Compound; Symmetry; Case; Theory; Surface energy [J/m²]
LaNb7O19; P321; (10-12) slab; ML-r²SCAN; 1.01